Machine-learning estimates, not calculations

Calculations on a film of DyH₂(111) (Fm3̄m) on MnS(100) (Fm3̄m) with ML-predicted r²SCAN+rVV10 (remark: this method failed a lab check: work of separation) yield an ideal work of separation (W_sep) of 1.2 J/m².

Calculations on the C(110) (diamond type)–Pd(001) interface with ML-predicted r²SCAN+rVV10 (remark: this method failed its lab check) yield a separation work of 4 J/m².

With ML-predicted r²SCAN+rVV10, we obtain for a film of SnTe(111) (Fm3̄m) on ZnTe(111)A (F4̄3m) an ideal work of separation (W_sep) of 0.47 J/m².

With ML-predicted r²SCAN+rVV10, we obtain for a film of InGaO₃(0001) (P6₃/mmc) on Rb₂Te(111) (Fm3̄m) an ideal work of separation (W_sep) of 0.51 J/m².